Surrogate-model predictions

I4/mmm TiGa3(101) on Pmmn Cu3Al(100) by ML-estimated r²SCAN+rVV10 → interface separation energy 2.7 J/m^2
Na(110) on Y2SiO5(−111) by ML-estimated r²SCAN+rVV10 (remark: this method failed a lab check: a work of adhesion's change between two substrates) → work of interfacial separation per unit area 0.8 J/m^2
film of Al(111) (Fm-3m) on Zn2SnO4(100) (Imma) [spinel (110)] by ML-estimated r²SCAN+rVV10 (remark: this method failed a lab check: work of separation) → interface separation energy 1.8 J/m^2
film of Ti(10-11) (P63/mmc) on MnIr(110) (P4/mmm) by ML-estimated r²SCAN+rVV10 → interface separation energy 5.1 J/m^2
NiAl(110) on Y2SiO5(001) by ML-estimated r²SCAN+rVV10 (remark: this method failed a lab check: a work of adhesion's change between two substrates) → work of interfacial separation per unit area 1.1 J/m^2
film of MgPdF6(01-12) (R-3) on C(110) (Fd-3m) by ML-estimated r²SCAN+rVV10 → interface separation energy 1.4 J/m^2
film of Ti3B4(001) (Immm) on La2Hf2O7(110) (Fd-3m) by ML-estimated r²SCAN+rVV10 (remark: this method failed a lab check: work of separation) → interface separation energy 0.9 J/m^2
Fm-3m CaTe(100) on R-3 Y6WO12(01-12) by ML-estimated r²SCAN+rVV10 → interface separation energy 0.9 J/m^2